Machine-learning estimates, not calculations

{"formula": "film of zinc orthostannate (010) [Imma] [spinel (110)] on copper aluminum ditelluride (110) [I-42d]", "xc": "surrogate r2SCAN+rVV10", "work of separation [J/m²]": 1.6}
{"formula": "F-43m GaSb(110) on P21/m HfS3(001)", "xc": "surrogate r2SCAN+rVV10", "work of separation [J/m²]": 0.2}
{"formula": "film of Gd2BiO2(101) [I4/mmm] on indium nitride (10-10) [P63mc]", "xc": "surrogate r2SCAN+rVV10", "remark": "this method failed a lab check: work of separation", "work of separation [J/m²]": 1.3}
{"formula": "film of Gd2BiO2(001) [I4/mmm] on magnesium antimonide (0001) [P-3m1]", "xc": "surrogate r2SCAN+rVV10", "remark": "this method failed a lab check: work of separation", "work of separation [J/m²]": 1.6}
{"formula": "film of titanium dioxide (101) [I41/amd] on gallium selenide (0001) [P63/mmc]", "xc": "surrogate r2SCAN+rVV10", "work of separation [J/m²]": 0.3}
{"formula": "film of titanium dioxide (112) [I41/amd] on yttrium nitride (100) [Fm-3m]", "xc": "surrogate r2SCAN+rVV10", "work of separation [J/m²]": 0.9}
{"formula": "film of hafnium ditelluride (0001) [P-3m1] on Nb6C5(021) [C2/m]", "xc": "surrogate r2SCAN+rVV10", "work of separation [J/m²]": 1.1}
{"formula": "Fm-3m Rb2O(110) on P-4m2 InGaAs2(100) [zincblende (110)]", "xc": "surrogate r2SCAN+rVV10", "work of separation [J/m²]": 0.8}